Neither calculated nor measured, every value below is a machine-learned model's estimate of what the named method would find. Some random noise has been added.

ML-HSE06 hybrid DFT predicts the complex binding energy (neutral pair from neutral constituents, energy released on pairing) for La replacing Ge next to Cu at an interstitial site in α-quartz germania to be 5.2 eV.
What does ML-HSE06 hybrid DFT give for the Eb (positive = bound) for neutral pair from neutral constituents of C on Sn's site next to interstitial Na in alpha-SnO (P4/nmm)? 1.9 eV.
The value we adopt for the ML-HSE06 hybrid DFT binding energy (positive if they attract) (between neutral defects) of Cl<sub>S</sub>–Ni<sub>i</sub> in molybdenite (molybdenum(IV) sulfide) (P6<sub>3</sub>/mmc) is 0.34 eV.
ML-HSE06 hybrid DFT puts the pairing energy (neutral defects, positive means attraction) for a vacancy of Te next to interstitial Zn in zinc-blende CdTe (F-43m) at 1.8 eV.
According to ML-HSE06 hybrid DFT, the pairing energy (neutral defects, energy cost of separating the pair) for N on O's site next to Si on O's site in wurtzite ZnO (P63mc) equals 1.49 eV.
